Estimated by a model fitted to DFT

Task: estimate the ML-predicted r²SCAN+rVV10 result for P213 RuGe(100) deposited on R-3m GaGeTe(0001).
Answer: ideal work of separation (W_sep) 0.8 J m-2

Task: estimate the ML-predicted r²SCAN+rVV10 result for R-3m RbLuO2(10-14) deposited on P-3m1 HfSe2(0001).
Answer: ideal work of separation (W_sep) 0.5 J m-2

Q: What does ML-predicted r²SCAN+rVV10 give for Fm-3m Co(100) deposited on P21/m ZrS3(001) (remark: this method failed a lab check: work of separation)?
A: The ideal work of separation (W_sep) is 2.1 J m-2.

Task: estimate the ML-predicted r²SCAN+rVV10 result for Im-3m W(100) deposited on P63/mmc Ti3SiC2(10-12).
Answer: ideal work of separation (W_sep) 5 J m-2

Task: estimate the ML-predicted r²SCAN+rVV10 result for Pnma Nb2C(100) on Fm-3m BaTe(100) (remark: this method failed a lab check: work of separation).
Answer: ideal work of separation (W_sep) 1.6 J m-2

Q: What does ML-predicted r²SCAN+rVV10 give for P42/mnm IrO2(110) deposited on Pa-3 RuTe2(100) (remark: this method failed a lab check: work of separation)?
A: The ideal work of separation (W_sep) is 2 J m-2.

Q: What does ML-predicted r²SCAN+rVV10 give for I4/mcm W2B(001) deposited on P4/nmm BaHI(001) (remark: this method failed a lab check: work of separation)?
A: The ideal work of separation (W_sep) is 0.7 J m-2.

Task: estimate the ML-predicted r²SCAN+rVV10 result for P-3m1 SiTe2(10-10) deposited on Fm-3m Ir2P(111).
Answer: ideal work of separation (W_sep) 2.4 J m-2

Q: What does ML-predicted r²SCAN+rVV10 give for Al2SiO5(101) with a Be(0001) overlayer (remark: this method failed a lab check: a work of adhesion's change between two substrates)?
A: The separation work is 1 J m-2.

Task: estimate the ML-predicted r²SCAN+rVV10 result for P63/mmc Tl(10-11) deposited on Pnma NiSi(011).
Answer: ideal work of separation (W_sep) 1.4 J m-2

Task: estimate the ML-predicted r²SCAN+rVV10 result for P-6m2 TaN(11-20) deposited on Fm-3m Pt(110).
Answer: ideal work of separation (W_sep) 4.8 J m-2

Task: estimate the ML-predicted r²SCAN+rVV10 result for P63mc CdS(10-10) deposited on Immm K2PtS2(011).
Answer: ideal work of separation (W_sep) 0.5 J m-2

Task: estimate the ML-predicted r²SCAN+rVV10 result for P63/mcm Ti5Si3(10-10) deposited on Pm-3m TbZn(110).
Answer: ideal work of separation (W_sep) 3.1 J m-2

Q: What does ML-predicted r²SCAN+rVV10 give for Fm-3m Ir(110) on P63/mmc TiSe(10-10)?
A: The ideal work of separation (W_sep) is 3.8 J m-2.

Task: estimate the ML-predicted r²SCAN+rVV10 result for P6/mmm LaGa2(0001) on Ama2 Sr2GeSe4(010) (remark: this method failed a lab check: work of separation).
Answer: ideal work of separation (W_sep) 2.2 J m-2

Q: What does ML-predicted r²SCAN+rVV10 give for Pd(111) on MgWO4(−111) (wolframite structure) (remark: this method failed a lab check: a work of adhesion's change between two substrates)?
A: The separation work is 1 J m-2.

Task: estimate the ML-predicted r²SCAN+rVV10 result for Ibam SiSe2(110) on Fm-3m BaO(100).
Answer: ideal work of separation (W_sep) 0.3 J m-2

Q: What does ML-predicted r²SCAN+rVV10 give for Fm-3m Rb2S(111) deposited on R-3 ZnPdF6(01-12)?
A: The ideal work of separation (W_sep) is 1.2 J m-2.

Task: estimate the ML-predicted r²SCAN+rVV10 result for P63/mmc Ti2InN(0001) deposited on I4/mmm Nd2O2Te(103) (remark: this method failed a lab check: work of separation).
Answer: ideal work of separation (W_sep) 2.1 J m-2

Task: estimate the ML-predicted r²SCAN+rVV10 result for P63/mcm Nb5N6(0001) deposited on R-3 ZnGeO3(0001) (remark: this method failed a lab check: work of separation).
Answer: ideal work of separation (W_sep) 3.3 J m-2

Q: What does ML-predicted r²SCAN+rVV10 give for P63/mmc Ta2GaC(0001) deposited on I4/mmm Nd2O2Te(103) (remark: this method failed a lab check: work of separation)?
A: The ideal work of separation (W_sep) is 2 J m-2.

Task: estimate the ML-predicted r²SCAN+rVV10 result for Im-3m Cr(110) on Pca21 HfO2(210) (remark: this method failed a lab check: work of separation).
Answer: ideal work of separation (W_sep) 1.9 J m-2

Task: estimate the ML-predicted r²SCAN+rVV10 result for Fm-3m Yb(100) deposited on I4/mcm CoSn2(110).
Answer: ideal work of separation (W_sep) 2.1 J m-2

Task: estimate the ML-predicted r²SCAN+rVV10 result for P6/mmm TiB2(0001) deposited on P63/mmc LiNbO2(0001) (remark: this method failed a lab check: work of separation).
Answer: ideal work of separation (W_sep) 1.8 J m-2